Estimated by a model fitted to DFT

Calculations on Si on Hf's site next to interstitial N in HfO2 [Pca21] with ML-HSE06 yield a binding energy of the complex (neutral defects, positive if bound) of 1.19 eV.